Estimates, from a fitted model

# ML-estimated Debye characteristic temperature [K]; ML-estimated shear modulus [GPa]; ML-estimated volume modulus [gigapascals]
Pnma MgSi2(BO4)2: 803 80 133
V2FeH4O8: 452 30.7 64
Rh15Ir2Li15: 338 52 126
Ce0.97Sm0.03Cu2.2Si2: 374 67 112
EuScNb: 198 21.9 49.6
EuMn2Si2: 390 63 74
Al2ZnSnAs4: 329 38.6 69
Ir0.73Mo0.27: 436 206 340
LaPtAl4Si2: 400 56 106
V12CrSi3: 512 84 183
Mo5Si2.68P0.32: 506 119 245
EuSi12S4: 398 39.3 61
Gd0.3Sm0.7PtMg: 206 29.6 83
Rb2Ni3Se4: 162 11.0 24.3
Zr4Pt2O: 204 49.5 181
I4/mmm YLi2B2C: 611 65 98
carbon diselenide: 107 2.85 5.8
Ta5Ga2Al: 300 92 188
Ho3Sb5: 216 33.6 65
AgTl2Ge: 116 9.5 46.8
Nb8.16Zr12.24Mn5.7Ge3.9: 347 71 139
La4MgPt: 168 18.3 45.3
HfPSe: 329 65 108
Hg2Mn2O7: 248 25.7 91